Machine-learning estimates, not calculations

fcc Cu(100)/cubic LaSn3(110) was studied in ML-predicted r2SCAN+rVV10, where its work per unit area to separate the interface into two free surfaces equals 1.99 J/m2.
Within ML-predicted r2SCAN+rVV10, B2 ErMg(100)/trigonal CaCd2As2(0001) (remark: this method failed a lab check: work of separation) is found to have a work per unit area to separate the interface into two free surfaces of 2 J/m2.